amorphous Ge27Te30Se43 by ML-r2SCAN (remark: a learned potential made the glass) => static dielectric constant 13
amorphous Al75Ti12La10Sb3 oxide by ML-HSE06 (remark: a learned potential made the glass) => estimated gap with tail states 4.7 eV